Estimated by a model fitted to DFT

The B-on-Hf substitution and an extra N atom between lattice sites side by side in monoclinic HfO2 was studied in surrogate HSE06, where its binding energy for B_Hf(-1) + N_i(+2) → B_Hf–N_i(+1) equals 2.75 eV. S occupying one O site directly beside interstitial N in bixbyite In2O3 (space group Ia-3) was studied in surrogate HSE06 (remark: shallow levels aren't counted), where its ε(+6/+3) above the valence band maximum equals 0.58 eV. Within ML-HSE06, Pd at a site normally held by Si next to the Se-on-Si substitution in diamond cubic Si (space group Fd-3m) (remark: shallow levels aren't counted) is found to have a E(+1/0) − E_VBM of 0.71 eV. Within ML-estimated HSE06, Ag occupying one C site in the first coordination shell of P at a site normally held by C in 4H-SiC is found to have a neutral complex dissociation energy of 2.26 eV. Within ML-estimated HSE06, a complex of one Sn atom in place of a host Al atom and the Ba-on-Al substitution at nearest-neighbour separation in sapphire (Al2O3) is found to have a complex binding energy with E_F at mid-gap of 0.7 eV. A potassium atom at an interstitial site beside a lanthanum atom occupying an aluminum site in wurtzite AlN (space group P63mc) was studied in ML-estimated HSE06 (remark: shallow levels aren't counted), where its +1/-1 thermodynamic level below the CBM equals 0.25 eV. Within surrogate HSE06, a vacant As site adjacent to the Ni_i defect in zinc-blende GaAs (space group F-43m) is found to have a defect-pair binding energy for v_As(-1) + Ni_i(0) → v_As–Ni_i(-1) of 1.08 eV. Within estimated r2SCAN, diffusing F interstitials in Au (space group Fm-3m) (fcc) is found to have a migration energy of 0.31 eV. Interstitial Pt atoms, q = 0 in InGaAs2 (space group P-4m2) (ordered zinc-blende) was studied in ML-r2SCAN, where its diffusion barrier equals 0.63 eV. Within estimated HSE06, the Na_Ga substitutional defect and the Fe_Ga substitutional defect side by side in wurtzite GaN is found to have a pair binding energy for a Fermi level at the valence band's top of 0.46 eV. Within ML-HSE06, interstitial Nb diffusion in Cu2O (space group Pn-3m) (cuprite, charge +3) is found to have a migration barrier of 0.93 eV. Within estimated HSE06, Fe on the Ti sublattice next to Sn occupying one Ti site in tetragonal SrTiO3 is found to have a binding energy (Fermi level at mid-gap) of -0.1 eV. Within estimated HSE06, the 1NN complex of Te occupying one O site with N on the O sublattice in monoclinic ZrO2 is found to have a fixed-charge binding energy for N_O(+3) + Te_O(+2) → N_O–Te_O(+5) of 1.23 eV. W substituting for Hf adjacent to In occupying one Zr site in Hf0.5Zr0.5O2 in hafnia's polar orthorhombic form, with Hf and Zr in alternate (001) planes was studied in ML-predicted HSE06, where its binding energy of the complex formed via In_Zr(-1) + W_Hf(-1) → In_Zr–W_Hf(-2) equals -0.06 eV. Within ML-estimated HSE06, a single C vacancy and In at a site normally held by C side by side in diamond (C) is found to have a complex binding energy, In_C(0) + v_C(0) → In_C–v_C(0) of 9.72 eV. Within surrogate HSE06, Ru_int^+1 in ZnS (space group F-43m) (zinc-blende) is found to have a kinetic barrier to long-range diffusion of 0.86 eV.